compound	symmetry	functional	result
SrBi2Te4	R-3m	ML-r²SCAN and r²SCAN+rVV10	electronic part of the relative permittivity (ε_el) 13.9
RbTbS2	P63/mmc	ML-DFT-r2SCAN	r2SCAN-calculated ε_inf 4.49
CaTe2PbF12	#4	ML-DFT-r2SCAN	r2SCAN-calculated ε_inf 2.48
Ba2GdUO6	#111	ML-DFT-HSE06	electronic part of the relative permittivity (ε_el) 3.94